Output of a DFT surrogate for real and hypothetical materials (not simulated directly).

compound; symmetry; method; dielectric loss factor ε″ at 633 nm wavelength
Sr2ZnGa7Os; No. 157; ML-r²SCAN; 23.5
Mg4Zn20Bi3Sb; No. 7; ML-r²SCAN; 36.4